Estimates, from a fitted model

# ML-estimated Debye temperature [K]
Tb2NiO4: 390
Pb0.4Hf0.2V0.8Te0.6 (Fm-3m, No. 225): 207
Bi2CdEr6: 193
EuNi0.6P2Co1.4: 312
NdAl3Cl2O5: 437
B2CCePd2: 367
Ca2Sc5N7: 726
Ga2Ir3Ni: 275